However they are worded, all statements below give machine-learned estimates of the named method's results, not calculations or measurements. Some random noise has been added.

We consider an interstitial Nb atom at the W (bcc)/SiGe(001) interface (remark: an idealized interface), for which the ML-estimated r2SCAN best-site segregation energy is about -3.0 eV.
The ML-estimated r2SCAN prediction for the segregation energy (negative when the best interface site is more stable than a site inside the semiconductor) of the Li_i defect at the interface of SiGe(001) with an overlayer of FeB4 (remark: an idealized interface) is -0.56 eV.
The ML-estimated HSE06 functional places the pair stabilization energy (energy saved by combining two neutral defects into a neutral complex) for As on the Hf sublattice and a vacancy on the Si sublattice in adjacent positions in the hafnon, HfSiO4 lattice at about 4.1 eV.
Estimated relaxed separation work (lower of the values for leaving the impurity on the film or on the substrate) for the CuZn(110)/CoSi(110) (FeSi structure) junction incorporating 0.61 ML of F (remark: not checked against measurements) (ML-estimated r2SCAN): 0.3 J/m2.
Our ML-estimated HSE06 estimate of the total cluster binding energy for a vacancy with two As and two N on neighbouring lattice sites in Ge (Fd-3m) (remark: all defects neutral) is about 6.7 eV.
ML-estimated HSE06 | the nearest-neighbour pair of an interstitial Ti atom and a single Pt interstitial in zinc-blende ZnS (remark: all defects neutral) | defect-pair binding energy | about 2.2 eV
